Mg2Zn4In2Hg3S12 (#38) | ML-G0W0 with spin-orbit coupling | predicted energy gap: 2.42 eV
Eu2H2IClO2 (#15) | ML-DD-RSH-CAM with spin-orbit coupling | predicted energy gap: 4.17 eV